Note: every value here is a machine-learned estimate of the named method's result; none was calculated or measured. Some random noise has been added.

Property: dopant segregation energy; system: In at a site normally held by Si placed at the PdGa (relaxed from COD 8103055)-on-Si(001) interface (remark: an idealized interface); surrogate r2SCAN value: -1.7 eV.
Evaluating the interface segregation energy (referenced to the dopant inside the semiconductor, negative if the best interface site attracts it) for TiAl on Si(001) with a substitutional Ga atom at the interface (remark: an idealized interface) with surrogate r2SCAN gives -1.04 eV.
Method: surrogate r2SCAN; property: segregation energy (final minus initial energy as the dopant leaves the semiconductor interior for the best interface site); structure: N substituting for Si at an interface site in the ScRh3 (relaxed from COD 2310176)/SiGe(001) stack (remark: an idealized interface); value: about -2.21 eV.
Turning to the amorphous Sc0.9Al0.1O1.5/Si(001) heterointerface hosting P on a host lattice site (remark: an idealized interface; a learned potential made the glass), the surrogate r2SCAN solute segregation energy (energy with the dopant at its preferred interface site less that with it in the semiconductor) amounts to about -0.8 eV.
[surrogate r2SCAN] The dopant segregation energy (best interface site relative to the semiconductor interior, negative if the interface is preferred) for one Ti atom in an interstitial position located at the Si(111)/Zr boundary (remark: an idealized interface) is about -2.9 eV.
Within surrogate r2SCAN, the segregation energy per dopant atom for one Sn atom in place of a host Si atom at the interface between ScSb (relaxed from COD 1527139) and Si(001) (remark: an idealized interface) comes to -0.8 eV.
For the Li_i defect at the buried interface of ScNi2Ga (relaxed from COD 1523490)-covered Si(110) (remark: an idealized interface), we find the surrogate r2SCAN interfacial segregation energy to be -0.3 eV.
With surrogate r2SCAN, the segregation energy (negative when the best interface site is more stable than a site inside the semiconductor) for interstitial Nb at the Al/Si(110) interface (remark: an idealized interface) is about -2.7 eV.
